Estimates for ideal, clean interfaces

Crystal & Method & Remark & Work of separation [J/m²] \\
\hline
Pm-3m YAg(111) on P63mc PbI2(0001) [4H polytype] & ML-predicted r2SCAN+rVV10 & this method failed a lab check: work of separation & 0.87 \\